Surrogate-model predictions

Interstitial Co diffusion in Ge [Fd-3m] (diamond-cubic, charge 0) was studied in estimated r2SCAN, where its diffusion barrier equals 0.12 eV.
Mobile interstitial Al carrying total charge +3 in ZrO2 (monoclinic) was studied in ML-estimated r2SCAN, where its activation energy for migration equals 2.24 eV.
Fe_Zn + V_Zn complex, q = -1 in ZnTe (zinc-blende) was studied in ML-estimated r2SCAN, where its migration barrier equals 1.35 eV.
The Mn interstitial with charge 0 in SiC [P63mc] (4H) was studied in ML-r2SCAN, where its kinetic barrier to long-range diffusion equals 2.47 eV.
Interstitially diffusing Ge in the +2 charge state in bixbyite In2O3 was studied in ML-estimated r2SCAN, where its migration barrier equals 1.39 eV.
Within estimated HSE06, the Fe_Hf-V_Hf pair with charge -5 in HfO2 [Pca21] (polar orthorhombic) is found to have a long-range migration barrier of 2.49 eV.
As in interstitial configuration, q = +1 in SrTiO3 (tetragonal) was studied in ML-estimated HSE06, where its migration barrier equals 1.17 eV.
Within surrogate r2SCAN, the +1 state of the interstitial Lu atom in C (diamond-cubic) is found to have a migration barrier of 2.94 eV.